- orthorhombic Ag3VOS3 (space group Pna21): ML-r2SCAN meta-GGA effective mass of electrons 3.7 m₀
- monoclinic GaGe2Sn4As (space group C2/m): ML-r2SCAN meta-GGA bulk modulus K 52 GPa
- orthorhombic Ac2Al9 (space group Cmcm): ML-r2SCAN meta-GGA estimated bandgap energy 0.00 eV
- P-3m1 CaMg2As2(10-11) on Pm-3m Ni3Si(100): ML-r2SCAN+rVV10 (remark: this method failed a lab check) work of separation 2.24 J/m^2
- Sb2Te (0001) (P-3m1)/PoO2 (110) (Fm-3m): ML-r2SCAN+rVV10 with HSE06 band edges (remark: this method failed a lab check) electron injection barrier 0.37 eV
- β-Al0.25In0.5Ga1.25O3/β-Al1.25Ga0.75O3, (−201) orientation, at the in-plane lattice constant of β-Ga2O3: an ML model of a dielectric-dependent hybrid with spin–orbit coupling (remark: this method failed a lab check) conduction-band edge of the second layer above that of the first layer 1.08 eV
- boehmite (AlO(OH)) (space group Cmc21), temperature: 300 K: ML-r2SCAN meta-GGA lattice contribution to thermal conductivity in the isotopically pure limit 28.2 W m⁻¹ K⁻¹
- rhombohedral V7Cr (space group R-3m), (0001) surface plane: ML-r2SCAN meta-GGA surface energy γ 2.66 J/m^2
- Ba2ScTaO6 (space group Fm-3m), W on Ta's site: ML-HSE06 hybrid DFT (remark: further charges may be stable) acceptor ionization energy (0/-1) 4.06 eV
- CuZr2O5 (space group P-1): ML-HSE06 hybrid DFT estimated bandgap energy 3.20 eV
- amorphous Ta53Ti34Si13 oxide: ML-r2SCAN+rVV10 (remark: a learned potential made the glass) modulus of elasticity in tension 92 GPa
- V (110)/LiTaO3 (11−20): ML-r2SCAN+rVV10 with HSE06 band edges electron injection barrier 0.94 eV
- monoclinic Si15H15NO3 (space group P21): ML-r2SCAN+rVV10 effective mass (holes) 2.53 m₀
- TaRh3 in contact with β-Ga2O3 (100): ML-r2SCAN with HSE06 band edges (remark: this method failed a lab check) electron injection barrier 0.60 eV
- amorphous Al53B21Zr15Mo11 oxynitride with 40% N: ML-r2SCAN+rVV10 (remark: a learned potential made the glass) modulus of elasticity in tension 147 GPa
- tetragonal La5Pb3O (space group I4/mcm), (101) surface plane: ML-r2SCAN meta-GGA surface energy γ 0.81 J/m^2
- amorphous Al0.5Y0.5O1.29N0.14 in contact with MoTe2 monolayer: ML-r2SCAN with hybrid band edges (remark: a learned potential made the glass; this method failed a lab check) conduction-band edge of the insulator above that of the semiconductor 2.40 eV
- monoclinic Sr2MgGa2P4 (space group C2/m), Ga antisite on the Mg site (Ga(Mg)), at the defect's most favorable μ limit: ML-r2SCAN with HSE06 band edges (remark: further charges may be stable) formation energy (E_F = E_g/2) 0.74 eV
- Li on 4H-SiC(000-1): ML-r2SCAN meta-GGA interfacial energy γ 1.14 J/m^2
- orthorhombic AgSbSe (space group Pnma), temperature: 300 K: ML-r2SCAN meta-GGA lattice contribution to thermal conductivity in the isotopically pure limit 0.71 W m⁻¹ K⁻¹
- tetragonal Mg2Cd14TeS15 (space group P4/mmm), pair of Cd_Te and Te_Cd antisite defects, charge: 0: ML-r2SCAN meta-GGA formation energy of a pair of neighbouring anti-site defects 2.02 eV
- triclinic C7H5IO3 (space group P-1): ML-r2SCAN+rVV10 effective mass of electrons 4.7 m₀
- monoclinic Rb2TeO4 (space group C2/m), (001) surface plane: ML-r2SCAN meta-GGA IP 5.80 eV
- Ba0.5Pb0.5Zr0.5Ge0.5O3/AgNbO3, (001) orientation, at the in-plane lattice constant of SrTiO3: an ML model of a dielectric-dependent hybrid with spin–orbit coupling (remark: this method failed a lab check) valence-band edge of the first layer above that of the second layer -0.26 eV
- W-Bi-Ti-O glass (cation ratio W:Bi:Ti = 67:24:9): ML-r2SCAN+rVV10 (remark: a learned potential made the glass) modulus of elasticity in tension 39.8 GPa
- tetragonal Na2CaP4O12 (space group P4/nbm): ML-r2SCAN meta-GGA electronic contribution to the dielectric constant 2.52
- hexagonal ZnSe (space group P63mc), Br substitutional on Se (Br(Se)): an ML model of the study of a defect (r2SCAN, against HSE06's band edges) (remark: further charges may be stable) defect formation energy (DFE) with E_F at the center of the band gap, under defect-favoring growth conditions 0.16 eV
- film of TaS2 (0001) (P63/mmc) on Cu2S (100) (P43212): ML-r2SCAN+rVV10 (remark: this method failed a lab check) work of separation 0.54 J/m^2
- Ta16.1Si12.9Al6.8O39.8N24.4 glass: ML-r2SCAN meta-GGA (remark: a learned potential made the glass) estimated bandgap energy with band tails included 2.49 eV
- orthorhombic CdBe2Se3 (space group Fdd2), Al substitutional on Cd (Al(Cd)): ML-HSE06 hybrid DFT (remark: further charges may be stable) acceptor ionization energy (0/-1) 3.10 eV
- film of Pt (110) (Fm-3m) on BiOI (001) (P4/nmm): ML-r2SCAN+rVV10 (remark: this method failed a lab check) work of separation 0.84 J/m^2
- amorphous Ti71Pb17Bi12 oxide: ML-r2SCAN+rVV10 (remark: a learned potential made the glass) density (d) 5.59 g/cm³